crystalline TiZrC2 on top of amorphous ZrO2, with 7 O/nm² at the interface
functional: ML-r2SCAN meta-GGA
remark: a learned potential made the glass; this method failed a lab check
effective work function: 3.71 eV